Every entry in this file is a machine-learned estimate of what the listed functional would return, not a calculated or measured result. Some random noise has been added.

Evaluating the defect-defect binding energy for silicon with one Au atom in an interstitial position sitting right next to In substituting for Si (remark: all defects neutral) with ML-estimated HSE06 gives 1.1 eV.
The ML-estimated HSE06 defect-defect binding energy for a defect pair in Ge (Fd-3m) with a single Fe interstitial next to a single Ag interstitial (remark: all defects neutral) is about 0.85 eV.
Turning to a layer of Rh(111) on a substrate of LiGaO2(010) (β-NaFeO2 structure) with a sheet density of 7.5e14 B atoms per cm² sandwiched between them (remark: not checked against measurements), the ML-estimated r2SCAN work of separation (relaxed, with the impurity staying on whichever surface gives the lower energy) amounts to 2.9 J/m².
Here the interfacial dopant segregation energy for Mo at an interstitial site at the interface between K and Si(001) (remark: an idealized interface) is given by ML-estimated r2SCAN as -0.5 eV.
We report the ML-estimated r2SCAN interfacial dopant segregation energy for one As atom in place of a host Si atom at the interface between Mo3Ge (A15) and Si(110) (remark: an idealized interface) as -0.52 eV.
Within the ML-estimated HSE06 approximation, the defect-pair binding energy for fluorite CaF2 in which a vacancy on the Ca sublattice has captured Cl at an interstitial site (remark: all defects neutral) takes the value 4.8 eV.
ML-estimated r2SCAN puts the best-site segregation energy (interface minus semiconductor interior) for the Hf_i defect at the Mo/Si(001) interface (remark: an idealized interface) at about -2.1 eV.
Note on the Sr(001)/ZrC(001) (rock salt structure) boundary decorated with S at an areal density of 12.5 nm^-2 (remark: not checked against measurements): separation energy per unit area (after relaxation, impurity kept on the side that minimizes the energy) with ML-estimated r2SCAN is about 0.2 J/m².
For a system consisting of a film of CoAl(110) on MgO(001) (rock salt structure) with N at a dose of 7.6e14 cm^-2 at the interface (remark: not checked against measurements), the ML-estimated r2SCAN work of adhesion (energy per area to part the interface into relaxed surfaces, leaving the impurity where the energy is lower) is 1.1 J/m2.
[ML-estimated HSE06] The pair binding strength (energy by which the neutral pair lies below its separate neutral constituents) for zinc-blende GaP with Zn on the Ga sublattice sitting right next to the Mn_Ga substitutional defect is about 0.5 eV.
Turning to an interstitial S atom and one Cu atom in place of a host W atom on neighbouring sites in WSe2 (P63/mmc), the ML-estimated HSE06 association energy (energy released on pairing, with all species neutral) amounts to 1.2 eV.
The ML-estimated HSE06 number for the defect-pair binding energy (all species neutral, positive for attraction) of SiGe containing Ni substituting for Ge and interstitial Ta as nearest neighbours is 2.0 eV.
The table lists the ML-estimated HSE06 cluster binding energy (isolated neutral vacancy and dopants minus the neutral cluster) for a dopant-vacancy complex of composition Mg2Sb2V in Ge as 5.78 eV.
